Surrogate-model predictions

monoclinic HfO2 (P21/c), Nb on Hf's site next to interstitial Fe; estimated HSE06 hybrid DFT; complex binding energy for (Nb<sub>Hf</sub>-Fe<sub>i</sub>)<sup>0</sup> formed from Nb<sub>Hf</sub><sup>0</sup> + Fe<sub>i</sub><sup>0</sup> (energy released on pairing) 0.33 eV